Surrogate-model predictions

- 4H-SiC, single Si atom replacing C next to an empty Si lattice site: ML-HSE06 (remark: shallow levels aren't counted) +2/+1 charge-state transition energy above the VBM 0.34 eV
- HfO2, P_i in charge state +3, monoclinic: surrogate r2SCAN migration barrier 2.75 eV